Calculated results with some random noise added

An interstitial O atom in the first coordination shell of the Zn_Si substitutional defect in silicon was studied in approximate HSE06, where its position of the 0/-1 level above the VBM equals 0.53 eV. Within approximate HSE06, B on Si's site next to C on Si's site in β-SiC is found to have a (0/-1) level measured from the valence band maximum of 0.72 eV. Within approximate HSE06, La on Hf's site next to Si on Hf's site in polar orthorhombic HfO2 (remark: the host may rearrange around La_Hf–Si_Hf(+1)) is found to have a transition level for +1/0 relative to the VBM of 0.48 eV. Within approximate HSE06, an indium vacancy beside tin at an indium site in bixbyite In2O3 (remark: the host may rearrange around Sn_In–v_In(+2); the host may rearrange around Sn_In–v_In(+1)) is found to have a ε(+2/+1) referenced to the valence band edge of 0.96 eV. Within approximate HSE06, a complex of substitutional Be on the Ga site and a single Ga atom replacing As at nearest-neighbour separation in zinc-blende GaAs is found to have a E(-1/-2) − E_VBM of 0.99 eV. Within approximate HSE06, Si in place of one Ga atom next to a Si_Ga substitution in cubic GaP is found to have a thermodynamic charge transition level (+1/0) from the valence band of 2.15 eV.